{"compound": "Sr₁₆Sc₅O₁₆", "space_group": "P1", "method": "ML-r²SCAN+rVV10", "bulk modulus K [GPa]": 62}